Properties predicted by machine learning for materials that may not exist (not simulated directly)

Task: estimate the ML-r2SCAN+rVV10 result for cubic MgAg (110) on top of orthorhombic Sr$_2$Si (001) (remark: this method failed a lab check).
Answer: work of separation 1.17 J m-2

Q: What does ML-r2SCAN+rVV10 give for D03 Fe$_3$Si (111) on top of antifluorite K$_2$Te (111) (remark: this method failed a lab check)?
A: The work of separation is 0.81 J m-2.

Q: What does ML-r2SCAN+rVV10 give for cubic KMgF$_3$ (110) on top of cubic ZnS (110) (remark: this method failed a lab check)?
A: The work of separation is 0.82 J m-2.

Task: estimate the ML-r2SCAN+rVV10 result for B1 HoAs (100) on top of monoclinic LaNbO$_4$ (010) (remark: this method failed a lab check).
Answer: work of separation 0.92 J m-2

Task: estimate the ML-r2SCAN+rVV10 result for rutile-type IrO$_2$ (100) on top of trigonal V$_6$C$_5$ (0001) (remark: this method failed a lab check).
Answer: work of separation 4.85 J m-2

Q: What does ML-r2SCAN+rVV10 give for Fm-3m Al(100) on P21/c La2SiO5(100) (remark: this method failed a lab check)?
A: The work of separation is 0.92 J m-2.

Q: What does ML-r2SCAN+rVV10 give for rhombohedral Ga$_2$O$_3$ (01$\bar{1}$2) on top of tetragonal W$_2$B (211) (remark: this method failed a lab check)?
A: The work of separation is 2.61 J m-2.

Task: estimate the ML-r2SCAN+rVV10 result for pyrite CuS$_2$ (110) on top of 4H SiC (10$\bar{1}$0) (remark: this method failed a lab check).
Answer: work of separation 2.30 J m-2

Q: What does ML-r2SCAN+rVV10 give for Im-3m Na(100) on Ia-3 AgSbF6(100) (remark: this method failed a lab check)?
A: The work of separation is 2.83 J m-2.

Q: What does ML-r2SCAN+rVV10 give for α-CaF$_2$ (110) on top of hexagonal BaAgSb (10$\bar{1}$0) (remark: this method failed a lab check)?
A: The work of separation is 0.35 J m-2.

Task: estimate the ML-r2SCAN+rVV10 result for tetragonal InGaP$_2$ (100) [zincblende (110)] on top of tetragonal Bi$_2$O$_2$Te (103) (remark: this method failed a lab check).
Answer: work of separation 0.81 J m-2

Task: estimate the ML-r2SCAN+rVV10 result for hexagonal ZrNi$_3$ (10$\bar{1}$0) on top of L10 TaIr (110) (remark: this method failed a lab check).
Answer: work of separation 5.06 J m-2

Task: estimate the ML-r2SCAN+rVV10 result for hexagonal Nb$_3$Te$_4$ (10$\bar{1}$0) on top of cubic ZnTe (110) (remark: this method failed a lab check).
Answer: work of separation 0.63 J m-2

Task: estimate the ML-r2SCAN+rVV10 result for tetragonal AlInAs$_2$ (100) [zincblende (110)] on top of tetragonal Ba$_2$SnO$_4$ (001), coincidence cell 2 (remark: this method failed a lab check).
Answer: work of separation 0.65 J m-2

Q: What does ML-r2SCAN+rVV10 give for face-centered cubic Al (100) on top of cubic C (100) (remark: this method failed a lab check)?
A: The work of separation is 4.42 J m-2.

Q: What does ML-r2SCAN+rVV10 give for cubic PbTe (110) on top of β-TeO$_3$ (0001) (remark: this method failed a lab check)?
A: The work of separation is 2.10 J m-2.

Q: What does ML-r2SCAN+rVV10 give for t-HfO$_2$ (100) on top of tetragonal HgI$_2$ (001) (remark: this method failed a lab check)?
A: The work of separation is 0.39 J m-2.

Task: estimate the ML-r2SCAN+rVV10 result for Cmcm Sr3Sn2O7(100) on F-43m GaAs(110) (remark: this method failed a lab check).
Answer: work of separation 0.53 J m-2

Task: estimate the ML-r2SCAN+rVV10 result for wurtz-stannite AgCd$_2$GaS$_4$ (010) on top of tetragonal ScVO$_4$ (101) (remark: this method failed a lab check).
Answer: work of separation 0.60 J m-2

Task: estimate the ML-r2SCAN+rVV10 result for tetragonal RbAgO (100) on top of cubic Si (111), coincidence cell 2 (remark: this method failed a lab check).
Answer: work of separation 1.56 J m-2

Q: What does ML-r2SCAN+rVV10 give for tetragonal KN$_3$ (100) on top of CsCl-type TiTc (100) (remark: this method failed a lab check)?
A: The work of separation is 1.84 J m-2.

Q: What does ML-r2SCAN+rVV10 give for SiC (100) [F$\bar{4}$3m] on top of hexagonal K$_3$Sb (0001) (remark: this method failed a lab check)?
A: The work of separation is 1.38 J m-2.

Q: What does ML-r2SCAN+rVV10 give for F-43m ZnSe(110) on R-3m SrNiF6(11-20) (remark: this method failed a lab check)?
A: The work of separation is 0.60 J m-2.

Task: estimate the ML-r2SCAN+rVV10 result for monoclinic Gd$_3$BiO$_3$ (100) on top of CsCl-type TiRe (110) (remark: this method failed a lab check).
Answer: work of separation 2.37 J m-2